Estimates, from a fitted model

For each compound: ML-estimated room-temperature thermal conductivity [W/(m K)]; ML-estimated melting point [kelvin]; ML-estimated shear modulus G [GPa]; ML-estimated Debye temperature [kelvins]; ML-estimated energy of formation [eV/atom]
NaBiFe = 2.7, 940, 20, 188, -0.10
Ir₂Zn₃S₇ = 5.3, 1481, 41, 308, -0.68
Pt₂Tb₂O₇ = 5.5, 2028, 90, 405, -2.2
BeGeAs₂ = 37, 1392, 55, 410, -0.21
CsSrPS₄ = 0.9, 1180, 11, 198, -1.4
Pt₄Ru₃Hf₃ (I-43d, no. 220) = 10, 2269, 100, 288, -0.8
Cu₀.₆₈Ag₀.₃InTe₁.₈S₀.₂ = 1.1, 1010, 18, 184, -0.33
Hg₀.₉₇Be₀.₀₃S (F-43m, no. 216) = 1.2, 1054, 16, 159, -0.25